| Crystal | Symmetry | Functional | Real refractive index (589 nm) |
|---|---|---|---|
| InAmF6 (indium americium fluoride) | #148 | ML-r2SCAN shifted to the HSE06 gap | 1.5 |